ML-DFT (r2SCAN) predicts that Hf2Mg2Zn4SiW (space group P4/mmm) has a bulk resistivity at room temperature of 18.0 μΩ-cm. ML-DFT (r2SCAN) gives Ga1 Ge3 La3 Sn2 (space group Cc, monoclinic) a bulk resistivity at room temperature of 80 μΩ-cm. ML-DFT (r2SCAN) predicts that Bi1 Ir3 Sb2 Th3 (space group P3̄m1, trigonal) has a bulk resistivity at room temperature of 57 μΩ-cm. ML-DFT-PBEsol predicts that MgIn7Ga2Au13 (space group Amm2) has a bulk resistivity at room temperature of 18.4 μΩ-cm. ML-DFT (r2SCAN) predicts that Ga4 Ni1 Sn3 (space group P2₁/m, monoclinic) has a bulk resistivity at room temperature of 24.5 μΩ-cm. ML-DFT-PBEsol predicts that TiMoAs2 (space group Amm2) has a bulk resistivity at room temperature of 66 μΩ-cm. ML-DFT (r2SCAN) gives Ge2 La1 Ni1 (space group Cmcm, orthorhombic) a bulk resistivity at room temperature of 26.4 μΩ-cm. ML-DFT (r2SCAN) gives Cd1 Co2 Sc3 (space group P4/mmm, tetragonal) a bulk resistivity at room temperature of 14.0 μΩ-cm. ML-DFT (r2SCAN) predicts that As2 Ba1 Pt2 (space group P4/mmm, tetragonal) has a bulk resistivity at room temperature of 33.4 μΩ-cm. ML-DFT (r2SCAN) gives Fe1 In3 Mn3 Mo1 Tc4 (space group P3̄m1, trigonal) a bulk resistivity at room temperature of 74 μΩ-cm. ML-DFT (r2SCAN) predicts that Co5 Cr1 Ti6 (space group Cmmm, orthorhombic) has a bulk resistivity at room temperature of 22.5 μΩ-cm. ML-DFT (r2SCAN) gives Co2 Hf1 Mn2 Mo1 Ti2 (space group C2, monoclinic) a bulk resistivity at room temperature of 39.3 μΩ-cm. ML-PBEsol+SOC predicts that Li2Sc3Sn8Pt (space group R-3m) has a bulk resistivity at room temperature of 46.4 μΩ-cm. ML-DFT (r2SCAN) predicts that C2 Nb1 Th1 (space group Pnma, orthorhombic) has a bulk resistivity at room temperature of 62 μΩ-cm. ML-DFT (r2SCAN) predicts that Al1 P1 S3 V9 Y2 (space group P3m1, trigonal) has a bulk resistivity at room temperature of 91 μΩ-cm. ML-PBEsol+SOC predicts that Ca3 Cu9 La1 Rh3 Sr9 (space group Cm, monoclinic) has a bulk resistivity at room temperature of 43.6 μΩ-cm.